Read every value below as a machine-learned estimate of what the stated method would give, not as a calculation or measurement. Some random noise has been added.

Estimated relaxed work of separation (impurity left on the energetically preferred surface) for the Sc (0001)/spinel-structured MgAl2O4 (001) boundary decorated with F impurities at 6.1e14 cm⁻² (remark: not checked against measurements) (ML-DFT-r2SCAN): 0.1 J m-2.
For a system consisting of rutile-structured IrO2 (100) covered first with H at 2/3 monolayer coverage and then with W (110) (remark: not checked against measurements), the ML-DFT-r2SCAN relaxed interfacial work of separation is 3.0 J m-2.
Next is Pd (111) in contact with spinel-structured MgAl2O4 (001) across an interface containing 5.4 S atoms per square nanometre (remark: not checked against measurements), where ML-DFT-r2SCAN puts the relaxed separation energy per unit area at 0.02 J m-2.
With the ML-r²SCAN+rVV10 functional, the impurity-modified work of separation for an interface holding H at a dose of 1.0e15 cm^-2 between Au (001) and lithium metasilicate-structured Li2SiO3 (100) (remark: this method failed a lab check: a work of adhesion's change between two substrates) works out to about 0.4 J m-2.
ML-DFT-r2SCAN predicts the interfacial work of separation (both surfaces relaxed, impurity retained by the one that binds it more strongly) for an interface holding an amount of F equivalent to 3/4 ML between Ag (111) and rutile-structured OsO2 (101) (remark: not checked against measurements) to be about 1.7 J m-2.
The ML-r²SCAN+rVV10 result for the separation energy per unit area (after relaxation, impurity kept on the side that minimizes the energy) of W (110) deposited over H at a coverage of 0.23 ML on C-ended ζ-Fe2N-structured W2C (110) (remark: this method has passed no lab check, and failed one on pairs that react) is 3.97 J m-2.
Checked the ML-r²SCAN+rVV10 work of separation (relaxed separated slabs minus the joined interface, per unit area, with the impurity on its preferred side) for a film of Ta (110) on N-ended ε-Fe2N-structured Ta2N (11-21) with 9.8 atoms of Cl per square nanometre at the interface (remark: this method has passed no lab check, and failed one on pairs that react) and got 0.56 J m-2.
Based on ML-r²SCAN+rVV10, the relaxed work of adhesion for Cr (110) on ZrO2 (111) (baddeleyite type) with Mg at 12.1 atoms per nm² where the two meet (remark: this method failed a lab check: a work of adhesion's change between two substrates) is estimated at 1.42 J m-2.
